Estimates, from a fitted model

# ML-estimated band gap [electron volts]; ML-estimated volume per atom [Å³]; ML-estimated Debye temperature [K]; ML-estimated high-frequency dielectric constant; ML-estimated thermal conductivity [W/(m K)]
TmNbS4 is 1.70, 21.4, 270, 8.3, 1.8
Li<sub>2</sub>Tm<sub>4</sub>CdSiS<sub>10</sub> is 2.92, 20.3, 290, 5.6, 1.2
CoN4 is 2.68, 11.58, 420, 5.5, 10
CuGa<sub>0.97</sub>Sn<sub>0.03</sub>S<sub>2</sub> is 2.39, 18.87, 350, 6.5, 5.1
Zn2S3O8 is 5.06, 13.49, 330, 2.97, 1.9
Ag<sub>3</sub>Cd<sub>2</sub>In<sub>3</sub>S<sub>8</sub> (F-43m, no. 216) is 1.86, 24.3, 200, 5.9, 1.2
PrSiS<sub>3</sub> is 2.81, 22.3, 290, 6.3, 1.0
RbCdC3O3N3 is 4.73, 15.83, 220, 2.62, 1.5
AlTlHg<sub>2</sub>Se<sub>4</sub> (I-42m, no. 121) is 1.49, 27.0, 130, 8.1, 0.38
CsSn<sub>2</sub>F<sub>5</sub> is 4.62, 20.4, 190, 2.88, 0.79
BaCu<sub>2</sub>GeO<sub>4</sub> is 2.40, 14.66, 320, 3.90, 1.7
Al<sub>2</sub>Ge<sub>0.2</sub>Si<sub>0.8</sub>O<sub>5</sub> (Pnma, no. 62) is 8.50, 10.40, 810, 2.69, 8
Fe<sub>0.95</sub>Ga<sub>0.05</sub>ZnW<sub>3</sub>O<sub>8</sub> (P6<sub>3</sub>mc, no. 186) is 1.32, 11.15, 390, 5.8, 4.1
In<sub>0.92</sub>Sb<sub>1.08</sub>Se<sub>0.15</sub> is 0.34, 30.9, 200, 15.9, 3.5
HoO<sub>4</sub>In<sub>2</sub>Ge<sub>4</sub> is 1.13, 17.74, 280, 8.3, 7.8
Ga<sub>0.93</sub>O<sub>0.07</sub>N is 3.22, 11.41, 610, 4.93, 44
Sr<sub>6</sub>MnFeCu<sub>5</sub>O<sub>14</sub> is 1.16, 13.08, 400, 5.7, 2.3
NdCd<sub>6</sub>P<sub>5</sub> is 0.85, 22.7, 260, 12.9, 2.2
K<sub>11</sub>Tl<sub>6</sub>Cl<sub>29</sub> is 3.15, 28.5, 150, 2.90, 0.79
La<sub>2</sub>(TeO<sub>4</sub>)<sub>3</sub> is 3.57, 13.83, 360, 3.83, 2.7
GaSbSe<sub>3</sub> is 1.62, 27.1, 180, 8.9, 1.0
Lu2ZnTiS6 is 1.15, 20.9, 290, 7.4, 1.3
Tl<sub>4</sub>Hg<sub>3</sub>Sb<sub>2</sub>As<sub>8</sub>O<sub>20</sub> is 2.69, 17.58, 190, 4.54, 0.9
KCuBO<sub>3</sub> (P-6, no. 174) is 2.22, 13.50, 360, 3.00, 3.5
GeS0.82Se0.18 is 1.45, 21.0, 260, 11.7, 1.4
Na4Sn2Te5 is 1.22, 32.5, 150, 7.2, 0.55
Eu<sub>0.75</sub>Sr<sub>0.25</sub>O is 1.23, 17.07, 350, 6.6, 2.3
elemental fluorine (F) is 6.13, 15.15, 160, 2.24, 2.3
CsGe3I3Cl4 is 3.00, 34.1, 130, 4.65, 0.41
Fe(NCCl)2 is 3.62, 18.08, 230, 3.27, 3.0
GeTe3P is 0.69, 28.8, 180, 17.9, 1.0
Bi2SBr2O11 is 3.92, 15.10, 240, 4.00, 1.0